Approximate values: calculated results with some random noise added.

Next is a defect pair of a P atom occupying a C lattice site and a Mg atom occupying a Si lattice site (PC–MgSi) in 4H-SiC, where approximate DFT-HSE06 puts the donor level (+1/0) below Ec at about 2.4 eV.
For a system consisting of N on As's site next to Sn on Ga's site in zinc-blende GaAs (F-43m), the approximate DFT-HSE06 donor level (+1/0) below Ec is 0.53 eV.
The approximate DFT-HSE06 number for the transition level (+4/+1) below Ec of a defect pair of a B atom occupying a C lattice site and a B atom occupying a C lattice site (BC–BC) in 4H-SiC (remark: B_C–B_C(+4) may not be converged; at or just beyond a band edge in HSE06) is about 3.3 eV.
Density functional theory with approximate DFT-HSE06 puts the transition level (+2/0) below Ec for P on Si's site next to interstitial H in alpha-quartz SiO2 (P3221) (remark: P_Si–H_i(+2) is lower with its parts further apart) at 4.48 eV.
The approximate DFT-HSE06 data give the double acceptor level (-1/-2) below Ec for a defect pair of a vacant Hf site and a Ti atom occupying a Hf lattice site (VHf–TiHf) in monoclinic HfO2 (P21/c) (remark: the host may rearrange around Ti_Hf–v_Hf(-1); the host may rearrange around Ti_Hf–v_Hf(-2); Ti_Hf–v_Hf can rearrange into a lower defect) as about 3.51 eV.
According to approximate DFT-HSE06, the double donor level (+2/+1) below Ec for a defect pair of a Zr atom occupying an Al lattice site and a Zr atom occupying an Al lattice site (ZrAl–ZrAl) in sapphire (Al2O3) equals 3.4 eV.
When a defect pair of a Ta atom occupying a Hf lattice site and an Al atom occupying a Zr lattice site (TaHf–AlZr) in HfZrO4 (Pc, compositionally ordered alloy) (remark: some electrons of Al_Zr–Ta_Hf(-3) may be the host's own; some electrons of Al_Zr–Ta_Hf(-4) may be the host's own) is treated with approximate DFT-HSE06, the transition level (-3/-4) below Ec is 0.30 eV.
What does approximate DFT-HSE06 give for the transition level (+2/-1) below Ec of a defect pair of a Na atom occupying a Zn lattice site and a N atom occupying an O lattice site (NaZn–NO) in ZnO? about 1.28 eV.
Next is S on O's site next to Sn on Hf's site in monoclinic HfO2 (P21/c) (remark: a level of S_O–Sn_Hf may be missing), where approximate DFT-HSE06 puts the transition level (+2/0) below Ec at 4.3 eV.
Entry for a defect pair of a Si atom occupying a Hf lattice site and a Mg atom occupying a Hf lattice site (SiHf–MgHf) in ferroelectric orthorhombic HfO2 (remark: some electrons of Mg_Hf–Si_Hf(-4) may be the host's own; Mg_Hf–Si_Hf(-4) may not be converged): approximate DFT-HSE06 transition level (-3/-4) below Ec = 0.17 eV.
For S on P's site next to interstitial H in zinc-blende InP (F-43m), we find the approximate DFT-HSE06 transition level (+2/0) below Ec to be about 0.88 eV.
